formula & space group & functional & result \\
\hline
SrCaMgAs$_{2}$ & Cmc2$_{1}$, orthorhombic & ML-r²SCAN+rVV10 & estimated bandgap 1.36 eV \\
Ge$_{3}$Mo$_{2}$O$_{9}$ & P$\bar{1}$, triclinic & ML-HSE06 & high-frequency dielectric constant 4.59 \\